Estimates for ideal, clean interfaces

* film of Hf(0001) on IrO₂(101): surrogate r²SCAN+rVV10 (remark: this method has passed no lab check, and failed one on pairs that react) ideal work of separation (W_sep) 6.34 J/m²
* P-421c Pd4S(110) on Fd-3m PrPt2(100): surrogate r²SCAN+rVV10 separation work 3.58 J/m²
* trigonal Ta₂C(101̄0)/orthorhombic InVO₄(011): surrogate r²SCAN+rVV10 (remark: this method failed a lab check: work of separation) separation work 3.12 J/m²
* P-3m1 Sc2C(0001) on Pnma SrZnO2(100): surrogate r²SCAN+rVV10 (remark: this method failed a lab check: work of separation) separation work 2.35 J/m²